ML-DFT (r2SCAN) gives crystalline Zr<sub>3</sub>ScC<sub>4</sub> on an a-SiO<sub>2</sub> substrate (remark: a learned potential made the glass; this method failed a lab check) an effective work function of 3.59 eV. ML-DFT (r2SCAN) gives Mo<sub>3</sub>Pt on an a-SiO<sub>2</sub> substrate (remark: a learned potential made the glass; this method failed a lab check) an effective work function of 4.27 eV. ML-DFT (r2SCAN) predicts that crystalline Mo3Pd on amorphous Al2O3 (remark: a learned potential made the glass; this method failed a lab check) has an effective work function of 4.36 eV. ML-DFT (r2SCAN) predicts that largely disordered CaZr on an a-Al<sub>2</sub>O<sub>3</sub> substrate (remark: a learned potential made the glass; this method failed a lab check) has an effective work function of 3.23 eV. ML-DFT (r2SCAN) gives crystalline AuMo on an a-HfO<sub>2</sub> substrate (remark: a learned potential made the glass; this method failed a lab check) an effective work function of 4.38 eV. ML-DFT (r2SCAN) predicts that crystalline Ru3Sc on amorphous Al2O3 with 7 O/nm² between them (remark: a learned potential made the glass; this method failed a lab check) has an effective work function of 4.52 eV. ML-DFT (r2SCAN) predicts that Ni<sub>3</sub>Bi on an a-HfSiO<sub>4</sub> substrate (remark: a learned potential made the glass; this method failed a lab check) has an effective work function of 4.38 eV. ML-DFT (r2SCAN) gives SbW on an a-ZrO<sub>2</sub> substrate (remark: a learned potential made the glass; this method failed a lab check) an effective work function of 4.50 eV.